Values estimated by a neural network (not calculations)

ML-r2SCAN+rVV10 predicts that a film of fcc Pt(111) on orthorhombic Al₂TiO₅(010) (remark: this method failed a lab check) has an interface separation energy of 0.97 J m-2.
ML-r2SCAN predicts that Tb₂MgSi₂ (P4/mbm) has a bulk modulus K of 83 GPa.
ML-HSE06 predicts that a Mn atom occupying a P lattice site in Sb₂P₃N₇ (C2/c) (remark: further charges may be stable) has a (+/0) charge transition level above the VBM of 0.28 eV.
ML-r2SCAN+U predicts that the (001) surface of MnPdGeO5 (Pnma) has an E_vac − E_VBM of 6.43 eV.